About these data: all values are estimated by a machine-learned model of the named method and are neither calculated nor measured. Some random noise has been added.

Note that the ML-estimated r2SCAN segregation energy per atom (most stable interface position minus a position inside the semiconductor) for the Pt_i defect where amorphous B0.9Hf0.1O1.55 meets Si(001) (remark: an idealized interface; a learned potential made the glass) is about -0.5 eV.
Within ML-estimated r2SCAN, the dopant segregation energy for a substitutional Ge atom sitting between the Rh2Sn film and the Si(111) surface (remark: an idealized interface) comes to 0.0 eV.
With exchange and correlation described by ML-estimated HSE06, the defect binding energy (pair and separate parts all uncharged, positive means bound) for the first-neighbour pair formed by B at an interstitial site and a vacant O site in SnO2 is -0.2 eV.
Result for substitutional Sn on the Ge site at the interface of Ge(111) with an overlayer of TiCu2Al (remark: an idealized interface), ML-estimated r2SCAN level, dopant segregation energy (positive if the dopant prefers the semiconductor interior to every interface site): -0.29 eV.
With ML-estimated r2SCAN, the work of adhesion (energy per area to part the interface into relaxed surfaces, leaving the impurity where the energy is lower) for YB-ended aluminium diboride-type YB2(11-21) covered first with 0.83 ML of Mg and then with Nb(110) (remark: not checked against measurements) is 2.0 J/m².
In ML-estimated r2SCAN, the dopant segregation energy (positive if the dopant prefers the semiconductor interior to every interface site) associated with the In_Si substitutional defect placed at the Zr6FeAl2 (relaxed from COD 8104156)-on-Si(001) interface (remark: an idealized interface) is -1.15 eV.
ML-estimated r2SCAN puts the interfacial dopant segregation energy for a single N atom replacing Si located at the Si(110)/Ir (fcc) boundary (remark: an idealized interface) at about -4.03 eV.
The table lists the ML-estimated r2SCAN relaxed separation work (lower of the values for leaving the impurity on the film or on the substrate) for orthorhombic perovskite-type LaScO3(100) coated with NiAl(110), with a sheet density of 5.5e14 N atoms per cm² at the boundary (remark: not checked against measurements) as about 1.5 J/m2.
